Crystal; Symmetry; Theory; Result
NbP2Ti2; P3m1; ML-r2SCAN; ħω_p 3.55 eV
Ba2SrAu2; P4/mbm; ML-r2SCAN; ħω_p 2.38 eV
Ag2Nb3O9; P1; ML-r2SCAN; ħω_p 0.76 eV
Ca3Pt2Si2; Immm; ML-r2SCAN; ħω_p 3.72 eV
AlH2Pd9; P2/m; ML-r2SCAN; ħω_p 4.31 eV
Ga2InNi3; P-3m1; ML-r2SCAN; ħω_p 6.36 eV
S4SnY3; Cmmm; ML-r2SCAN; ħω_p 3.46 eV
NiPt5Rh2; Fmmm; ML-r2SCAN; ħω_p 5.80 eV
Co3Cu3Mo2N4Te5; P-3c1; ML-r2SCAN; ħω_p 1.64 eV
Ni2S3; R-3c; ML-r2SCAN; ħω_p 2.16 eV
BaNi5Sb3; Cmcm; ML-r2SCAN; ħω_p 2.56 eV
CaPtAl2; Cmcm; ML-r2SCAN, from the Fermi surface; average plasma frequency 4.73 eV
CrNiIr2; Pmmm; ML-r2SCAN; ħω_p 5.23 eV
HfSb6Y5; C2/m; ML-r2SCAN+rVV10; ħω_p 3.11 eV
TiGaIrFe; Pmmm; ML-r2SCAN; ħω_p 2.27 eV
Os3ReV12; Fm-3; ML-r2SCAN; ħω_p 3.97 eV
Ga2ScTi; Pnma; ML-r2SCAN; ħω_p 2.09 eV
Ca3Au2Zn4; F-43m; ML-r2SCAN; ħω_p 4.46 eV
Al2Ba4MgPt2Sr12; Fm-3m; ML-r2SCAN; ħω_p 1.52 eV
Au8Cu4FeNi; I4/mmm; ML-r2SCAN; ħω_p 5.44 eV
Hf4In5Ir2; Pbam; ML-r2SCAN; ħω_p 2.92 eV
AgTi3Se6; R-3; ML-r2SCAN; ħω_p 2.11 eV
Zr6TaAuC2N4; P4mm; ML-r2SCAN; ħω_p 4.27 eV
CaAu6Al4; P-6m2; ML-r2SCAN; ħω_p 5.28 eV
FePt21Sc3Ta3; F222; ML-r2SCAN; ħω_p 2.38 eV
GeRh2Ta2; P-3m1; ML-r2SCAN; ħω_p 4.00 eV
Co2Cr2Mo2NiPt; P-3m1; ML-r2SCAN; ħω_p 2.96 eV
Ni2Rh2Si4Y3; Immm; ML-r2SCAN; ħω_p 3.25 eV
MnTa3; P4/mmm; ML-r2SCAN; ħω_p 6.03 eV
TmPd2In; Fm-3m; ML-r2SCAN; ħω_p 6.24 eV
Ir2Ga3; P-3m1; ML-r2SCAN; ħω_p 5.95 eV
Au6Zn2Al; C2/m; ML-r2SCAN; ħω_p 7.27 eV